# Output of a DFT surrogate

When Li3FeN2 (Pmna) is calculated with ML-r2SCAN meta-GGA, the vibrational free energy (1000 K) is -153 meV/atom. When GaVF6 (R-3) is calculated with ML-r2SCAN+U, the vibrational free energy (1000 K) is -243 meV/atom. We ran ML-r2SCAN meta-GGA on Sn6Al7 (R-3m) and found that its vibrational free energy (1000 K) is -429 meV/atom. We ran ML-r2SCAN meta-GGA on Zr4CN3 (Pm-3m) and found that its vibrational free energy (1000 K) is -213 meV/atom. When (BiH6N3)(PuF4) (R3m) is calculated with ML-r2SCAN+rVV10, the vibrational free energy (1000 K) is -92 meV/atom. We ran ML-r2SCAN meta-GGA on Pr2WO6 (C2/c) and found that its vibrational free energy (1000 K) is -241 meV/atom. We ran ML-r2SCAN meta-GGA on SrAs2IrAu3 (R-3m) and found that its vibrational free energy (1000 K) is -521 meV/atom. We ran ML-r2SCAN meta-GGA on BiScO3 (Pnma) and found that its vibrational free energy (1000 K) is -276 meV/atom. We ran ML-r2SCAN+rVV10 on Cs4CdP2 (R-3m) and found that its vibrational free energy (1000 K) is -587 meV/atom. When Sr2YbNbO6 (Pccn) is calculated with ML-r2SCAN meta-GGA, the vibrational free energy (1000 K) is -270 meV/atom. We ran ML-r2SCAN+U+rVV10 on CsTiI3 (P-1) and found that its vibrational free energy (1000 K) is -598 meV/atom. When LaDyYScSe6 (Pmm2) is calculated with ML-r2SCAN+rVV10, the vibrational free energy (1000 K) is -445 meV/atom. When LaAlTe (Pnma) is calculated with ML-r2SCAN meta-GGA, the vibrational free energy (1000 K) is -448 meV/atom. When CuAlS2 (I-42d) is calculated with ML-r2SCAN meta-GGA, the vibrational free energy (1000 K) is -307 meV/atom. When Y3Cd3RuO12 (P1) is calculated with ML-r2SCAN meta-GGA, the vibrational free energy (1000 K) is -250 meV/atom. When TiRuRhMo (F-43m) is calculated with ML-r2SCAN meta-GGA, the vibrational free energy (1000 K) is -379 meV/atom. We ran ML-r2SCAN meta-GGA on YPt7Ge2 (I4/mmm) and found that its vibrational free energy (1000 K) is -465 meV/atom. We ran ML-r2SCAN meta-GGA on RbAsO3 (R-3) and found that its vibrational free energy (1000 K) is -225 meV/atom. We ran ML-r2SCAN meta-GGA on CuZn2YSe4 (I-42m) and found that its vibrational free energy (1000 K) is -452 meV/atom. We ran ML-r2SCAN meta-GGA on Hf5Ga2Br3 (R-3m) and found that its vibrational free energy (1000 K) is -450 meV/atom. When ordered Cd0.5Hg0.5O (C2/c) is calculated with ML-r2SCAN meta-GGA, the vibrational free energy (1000 K) is -349 meV/atom. When AgMg2WO6 (P1) is calculated with ML-r2SCAN meta-GGA, the vibrational free energy (1000 K) is -216 meV/atom. We ran ML-r2SCAN+rVV10 on KLuTe2 (R-3m) and found that its vibrational free energy (1000 K) is -519 meV/atom. We ran ML-r2SCAN+U on CaMn2F6 (C2/c) and found that its vibrational free energy (1000 K) is -308 meV/atom. When K2CoO3 (C2/m) is calculated with ML-r2SCAN meta-GGA, the vibrational free energy (1000 K) is -298 meV/atom. When Ca3ZnTe4 (P-3) is calculated with ML-r2SCAN+rVV10, the vibrational free energy (1000 K) is -486 meV/atom. When Ba5ScAg2GeF19 (R3) is calculated with ML-r2SCAN meta-GGA, the vibrational free energy (1000 K) is -352 meV/atom. When CaSn2 (Fd-3m) is calculated with ML-r2SCAN meta-GGA, the vibrational free energy (1000 K) is -520 meV/atom. When YSnSb4Te4 (R-3m) is calculated with ML-r2SCAN meta-GGA, the vibrational free energy (1000 K) is -544 meV/atom. We ran ML-r2SCAN meta-GGA on ZnClAg (F-43m) and found that its vibrational free energy (1000 K) is -525 meV/atom. We ran ML-r2SCAN+U on Pb3V2O8 (Cmce) and found that its vibrational free energy (1000 K) is -310 meV/atom. When Ag2CdSBr2 (Cmc21) is calculated with ML-r2SCAN+rVV10, the vibrational free energy (1000 K) is -547 meV/atom.